formula, space group, functional, remark, ω_max(Γ) [cm⁻¹]
ZnDy2SrO5, No. 62, ML-DFT (r2SCAN), without LO-TO splitting, 621
K2W2O7, P-1, ML-DFT (r2SCAN), without LO-TO splitting, 962
InAlSiF6, P3m1, ML-DFT (r2SCAN), without LO-TO splitting, 779
LaNi14Ge16As, P-3, ML-r²SCAN+rVV10, without LO-TO splitting, 304
Ga2MgRaB2H14, No. 164, ML-r²SCAN+rVV10, without LO-TO splitting, 2567
TaNiF7, No. 11, ML-DFT (r2SCAN), without LO-TO splitting, 731
Cd12Mg8Te15S5, No. 9, ML-DFT (r2SCAN), without LO-TO splitting, 344
BaCu4TiO17P4, No. 90, ML-DFT (r2SCAN), without LO-TO splitting, 1168